Estimates for ideal, clean interfaces

| compound | theory | remark | work of separation [J/m2] |
|---|---|---|---|
| rhombohedral RbHoS<sub>2</sub>(10-14)/trigonal MgCl<sub>2</sub>(0001) junction | estimated r2SCAN+rVV10 | - | 0.22 |
| Mg(0001) coating on B-terminated Ta<sub>2</sub>B(001) | estimated r2SCAN+rVV10 | this method has passed no lab check, and failed one on pairs that react | 2.4 |
| monoclinic MoO<sub>2</sub>(010)/SiO<sub>2</sub>(101) [P4<sub>1</sub>2<sub>1</sub>2] junction | estimated r2SCAN+rVV10 | this method failed a lab check: work of separation | 2.42 |
| P63/mmc Ti2AlC(0001) on Pm-3m FeRh(110) | estimated r2SCAN+rVV10 | - | 4.38 |
| rhombohedral CsGeI<sub>3</sub>(11-20)/cubic ZnRh<sub>2</sub>O<sub>4</sub>(110) junction | estimated r2SCAN+rVV10 | - | 1.86 |
| tetragonal Cu<sub>2</sub>HgSiTe<sub>4</sub>(001)/orthorhombic MoO<sub>3</sub>(100) junction | estimated r2SCAN+rVV10 | - | 0.37 |
| Nb(110) coating on VC(110) | estimated r2SCAN+rVV10 | this method has passed no lab check, and failed one on pairs that react | 5.35 |
| orthorhombic Sc<sub>2</sub>Te<sub>3</sub>(001)/trigonal BaMg<sub>2</sub>Bi<sub>2</sub>(0001) junction | estimated r2SCAN+rVV10 | - | 0.58 |